Machine-learning estimates, not calculations

Calculations on cubic Ni3Si(110)/cubic LiCl(100) with ML-estimated r2SCAN+rVV10 (remark: this method failed a lab check: work of separation) yield an ideal work of separation (W_sep) of 0.83 J/m^2.